{"compound": "Zn6Si58Sb36 glass (at.%)", "method": "ML-r2SCAN+rVV10", "remark": "a learned potential made the glass", "energy of formation from the elements [eV/atom]": 0.19}
{"compound": "amorphous W57Nb43", "method": "ML-DFT-r2SCAN", "remark": "a learned potential made the glass; the modulus is about 15% above a fully relaxed glass's", "E-modulus [GPa]": 163}
{"compound": "SnSb3 (01-15) surface", "space_group": "#166", "method": "ML-RPBE", "DFT (RPBE) adsorption energy for Cl* [eV]": -0.31}
{"compound": "YxBi1−xScO3 (x = 0.5)/CaTiO3 interface, coherently strained to (001)-oriented K0.5Na0.5NbO3", "method": "an ML model of a dielectric-dependent hybrid + SOC", "remark": "this method failed a lab check", "valence-band edge of Y0.5Bi0.5ScO3 above that of CaTiO3 [eV]": 0.89}
{"compound": "TaPd2In (001) surface", "space_group": "#71", "method": "ML-DFT-r2SCAN", "E_surf [J/m2]": 1.36}
{"compound": "Ag8CdAl6ReF32 (221) surface", "space_group": "#2", "method": "ML-DFT-r2SCAN", "ionization energy [eV]": 5.80}
{"compound": "(TiO2)0.67(SiO2)0.23(WO3)0.1 glass", "method": "ML-r2SCAN+rVV10", "remark": "a learned potential made the glass", "ρ [g cm⁻³]": 3.76}
{"compound": "(WO3)0.49(SnO2)0.39(GeO2)0.12 glass", "method": "ML-DFT-r2SCAN", "remark": "a learned potential made the glass", "static dielectric constant": 10.8}
{"compound": "Cr4ZnC2P (10-10) surface", "space_group": "#187", "method": "ML-DFT-r2SCAN", "work function φ [eV]": 4.62}
{"compound": "Lu(SeO3)H", "space_group": "#5", "system": "V_H", "method": "ML-DFT-HSE06", "remark": "further charges may be stable", "(0/−) defect level above the top of the valence band [eV]": 1.59}
{"compound": "Ge5Si11", "space_group": "#1", "system": "As_Ge", "method": "ML-r2SCAN with HSE06 band edges", "remark": "further charges may be stable", "(+/0) defect level above the top of the valence band [eV]": 1.03}
{"compound": "FeNiAsPd21", "space_group": "#44", "method": "ML-DFT-r2SCAN", "ωp [eV]": 3.79}